Machine-learning estimates, not calculations

cubic silicon carbide (SiC) (F-43m), migration of the Cr$_\text{C}$–V$_\text{C}$ pair, 3C, q = +3 by ML-r2SCAN => migration barrier 6.22 eV
cubic germanium (Ge) (Fd-3m), Fe hopping between interstitial positions, diamond-cubic, q = +3 by ML-r2SCAN => migration barrier 0.63 eV
ZrO2 (P42/nmc), In migration by the vacancy mechanism, tetragonal, on Zr's site, paired with a vacancy of Zr, charge -5 by ML-estimated HSE06 => migration barrier 2.78 eV
cubic silicon (Si) (Fd-3m), migration of the Au$_\text{Si}$–V$_\text{Si}$ pair, diamond-cubic, q = -1 by surrogate HSE06 => migration barrier 1.48 eV